# Learned estimates of DFT results for known or invented materials (not first-principles results)

formula & symmetry & theory & electron effective mass m* [m_e] \\
\hline
LiCuO$_{2}$ & Cmcm & ML-r2SCAN+U & 0.91 \\
Rb$_{2}$SrZnP$_{2}$ & Ibam & ML-r2SCAN+rVV10 & 0.256 \\
LaBe3H9 & P1 & ML-r²SCAN & 1.32 \\
LiBaGaP$_{2}$ & Imm2 & ML-r²SCAN & 0.32 \\
Be$_{2}$(BO$_{3}$)(NO$_{3}$) & Ama2 & ML-r2SCAN+rVV10 & 4.5 \\
Ag2TeS4 & C2/c & ML-r²SCAN & 0.58 \\
BeB$_{8}$H$_{14}$C$_{8}$S$_{4}$N$_{6}$ & P-1 & ML-r2SCAN+rVV10 & 4.3 \\
Ta2O3(SO3)2 & P21/c & ML-r²SCAN & 2.42 \\
BiMgO$_{2}$F & P2$_{1}$/m & ML-r²SCAN & 0.79 \\
Ba8Y3BiSb4O24 & Pm-3m & ML-r2SCAN+rVV10 & 0.68 \\
SrGa2I4 & C2/m & ML-r2SCAN+rVV10 & 0.53 \\
KLaGeS4 & P21 & ML-r2SCAN+rVV10, without spin-orbit coupling, over all directions & 1.40 \\
RaAlPO5 & P3221 & ML-r²SCAN & 0.44 \\
SrPtSi3O9 & R-3 & ML-r²SCAN & 7.0 \\
Ba$_{7}$Si$_{10}$Ge$_{7}$B$_{4}$ & P2$_{1}$3 & ML-r²SCAN & 1.47 \\
Na$_{2}$RePd$_{2}$F$_{10}$ & C2 & ML-r²SCAN & 15.8 \\